Surrogate-model predictions for real and hypothetical materials

CaZn2O3 in Pnma by ML-hybrid DFT (HSE06) -> predicted Eg 3.24 eV
trigonal Na2LiIrH6 in #164 by ML-hybrid DFT (HSE06) -> predicted Eg 4.60 eV
monoclinic HfGe3O8 in #8 by ML-GW (G₀W₀@r2SCAN) -> predicted Eg 5.41 eV
orthorhombic Cs2Th2S5 in #64 by ML-hybrid DFT (HSE06) -> predicted Eg 2.10 eV
cubic Ca2PbFeO6 in #225 by ML-hybrid DFT (HSE06) -> predicted Eg 0.00 eV
monoclinic Na2ScPuTe4 in #10 by ML-hybrid DFT (HSE06) -> predicted Eg 1.44 eV
tetragonal Al2CTe in #122 by ML-hybrid DFT (HSE06) -> predicted Eg 1.49 eV
rhombohedral AgSc2S3Cl in #166 by ML-hybrid DFT (HSE06) -> predicted Eg 2.43 eV
orthorhombic KZnI2Cl in #63 by ML-hybrid DFT (HSE06) -> predicted Eg 4.10 eV
rhombohedral K3Sc3TiS8 in #166 by ML-hybrid DFT (HSE06) -> predicted Eg 2.02 eV
hexagonal Mg3Ta4O12F2 in #194 by ML-DD-r2SCANH with spin-orbit coupling -> predicted Eg 6.20 eV
monoclinic Nb2Ru3Sn2 in #5 by ML-hybrid DFT (HSE06) -> predicted Eg 0.70 eV
Sc2Ge2S7 in C2/c by ML-G0W0 with spin-orbit coupling -> predicted Eg 3.22 eV
tetragonal FeTc2Br5Cl4 in #115 by ML-hybrid DFT (HSE06) -> predicted Eg 1.65 eV
tetragonal CsEuSb in #129 by ML-hybrid DFT (HSE06) -> predicted Eg 1.61 eV
monoclinic PuBi3Cl4O7 in #11 by ML-hybrid DFT (HSE06) -> predicted Eg 2.53 eV
rhombohedral Sc8Ge3AsTe4 in #166 by ML-hybrid DFT (HSE06) -> predicted Eg 0.00 eV
triclinic Na2Ba2Si5O13 in #2 by ML-DD-r2SCANH with spin-orbit coupling -> predicted Eg 8.63 eV
rhombohedral In6MoO12 in #166 by ML-hybrid DFT (HSE06) -> predicted Eg 3.28 eV
triclinic Cr2Co6O15 in #2 by ML-hybrid DFT (HSE06) -> predicted Eg 1.78 eV
Ba4Sb2Te in I-42d by ML-hybrid DFT (HSE06) -> predicted Eg 1.60 eV
triclinic Na5Y2TaO8 in #2 by ML-GW (G₀W₀@r2SCAN) -> predicted Eg 6.53 eV
orthorhombic K2Rb3AtO6 in #49 by ML-hybrid DFT (HSE06) -> predicted Eg 2.62 eV
orthorhombic KBaI3 in #63 by ML-hybrid DFT (HSE06) -> predicted Eg 4.48 eV